Machine-learning estimates, not calculations

rutile SnO2, Fe_Sn-Hf_Sn complex | estimated HSE06 | association energy for Fe_Sn(0) + Hf_Sn(0) → Fe_Sn–Hf_Sn(0): 0.17 eV
wurtzite ZnO, nearest-neighbor pair of an extra, interstitial H atom and Re replacing a Zn atom | estimated HSE06 | binding energy (positive if they attract) (Re_Zn(+1) + H_i(+1) + 2 e⁻ → Re_Zn–H_i(0)): -0.23 eV
In0.5Ga0.5As, with In and Ga in alternate (001) planes (the real alloy is mostly random), aluminum on the gallium site next to iron replacing a gallium atom | ML-predicted HSE06 | binding energy of the -1 complex: -0.01 eV
rock-salt MgO, As_O-Ga_Mg complex | estimated HSE06 | stabilization energy of the pair in As_O(+1) + Ga_Mg(+1) → As_O–Ga_Mg(+2): 0.07 eV